# Predictions of a model fitted to DFT for known or invented materials

* ZnSe₂O₇ (#2), evaluated at temperature T = 300 K: ML-r²SCAN lattice thermal diffusivity 0.68 mm²/s